Predictions of a model fitted to DFT (not calculations):

We ran ML-HSE06 on SrSbSe2F (P4/nmm) and found that its predicted band gap is 0.2 eV.

When MgZr6Ti3 (P2_1/m) is calculated with ML-HSE06, the predicted band gap is 0.0 eV.

We ran ML-HSE06 on ScLaSbN (P6_3mc) and found that its predicted band gap is 0.0 eV.

When Fe4PdCa3 (P4/mmm) is calculated with ML-HSE06, the predicted band gap is 0.0 eV.